Output of a DFT surrogate for known or invented materials

formula, space group, method, ion-clamped dielectric constant
monoclinic GaO6TaV, #5, ML-HSE06, 5.1